All results below come from a machine-learned surrogate that estimates what the named method would give; none is a calculation or measurement. Some random noise has been added.

The segregation energy (best interface site versus semiconductor bulk, negative values favour pile-up) that estimated r2SCAN meta-GGA assigns to Se on a host lattice site at the interface that Si(100) forms with Pd2As (relaxed from COD 9012381) (remark: an idealized interface) is -1.07 eV.
Next is the Bi-on-Ge substitution at the interface between Mo3Ge and Ge(100) (remark: an idealized interface), where estimated r2SCAN meta-GGA puts the segregation energy per atom (most stable interface position minus a position inside the semiconductor) at -1.5 eV.
The estimated r2SCAN meta-GGA result for the energy of segregation (dopant at the optimal interface site minus dopant in the semiconductor) of an interface between a-Hf0.5Zr0.5O1.45N0.36 and Si(100) containing substitutional Sb on the Si site (remark: an idealized interface; a learned potential made the glass) is -0.31 eV.
Method: estimated r2SCAN meta-GGA; property: interface segregation energy (lowest-energy interface site minus semiconductor bulk site); structure: the B-on-Si substitution at the interface between TiB2 (AlB2 type) and Si(111) (remark: an idealized interface); value: about -0.73 eV.
For the best-site segregation energy (interface minus semiconductor interior) for a single W interstitial at the interface that Si(110) forms with HfGa3 (remark: an idealized interface), the estimated r2SCAN meta-GGA value is -2.1 eV.
For an interface between a-Lu0.8Ti0.2O1.6 and Si(100) containing one P atom in place of a host Si atom (remark: an idealized interface; a learned potential made the glass), the estimated r2SCAN meta-GGA segregation energy (negative when the best interface site is more stable than a site inside the semiconductor) is about -0.34 eV.
Here the segregation energy (negative when the best interface site is more stable than a site inside the semiconductor) for Sb substituting for Si placed at the PtIn2-on-Si(100) interface (remark: an idealized interface) is given by estimated r2SCAN meta-GGA as -1.5 eV.
We consider one Ru atom in an interstitial position at the interface of Ga on Si(110) (remark: an idealized interface), for which the estimated r2SCAN meta-GGA segregation energy (best interface site versus semiconductor bulk, negative values favour pile-up) is -1.87 eV.
Entry for an interface between ZrSi2 (C49) and Si(110) containing a single Te atom replacing Si (remark: an idealized interface): estimated r2SCAN meta-GGA segregation energy (minimum dopant energy over interface sites minus its energy within the semiconductor) = -2.4 eV.
Estimated segregation energy (energy change on moving the dopant from inside the semiconductor to its most stable interface site) for an interface between Ta3Sn and Si(110) containing the B interstitial (remark: an idealized interface) (estimated r2SCAN meta-GGA): -3.7 eV.
Based on estimated r2SCAN meta-GGA, the interface segregation energy for a substitutional Bi atom at an interface site in the a-Y0.8Ta0.2O1.7/SiGe3(001) stack (remark: an idealized interface; a learned potential made the glass) is estimated at -0.36 eV.
Property: best-site segregation energy; system: Sn at a site normally held by Ge sitting between the SrSi film and the Ge(100) surface (remark: an idealized interface); estimated r2SCAN meta-GGA value: about -0.5 eV.
Based on estimated r2SCAN meta-GGA, the minimum segregation energy (interface minus semiconductor interior, at the most favourable site) for an interface between HfGe and Si(100) containing Bi on the Si sublattice (remark: an idealized interface) is estimated at -1.5 eV.
Q: What is the estimated r2SCAN meta-GGA interface segregation energy (referenced to the dopant inside the semiconductor, negative if the best interface site attracts it) for the B_i defect at the interface of Si(100) with an overlayer of LaCu2 (relaxed from COD 1524225) (remark: an idealized interface)? A: -3.8 eV.
For In on a host lattice site at the boundary between Si(111) and a film of NbAu2 (remark: an idealized interface), the interface segregation energy (lowest-energy interface site minus semiconductor bulk site) expected from estimated r2SCAN meta-GGA is -1.5 eV.
